Estimates from a network trained on simulations for possibly hypothetical materials (not first-principles results).

ML-r²SCAN run on FeOF (space group R-3m) finished: highest longitudinal phonon frequency at gamma = 710 cm-1
ML-r2SCAN+U run on Mg₂Mn₂NiGe₃O₁₂ (space group R-3) finished: highest longitudinal phonon frequency at gamma = 787 cm-1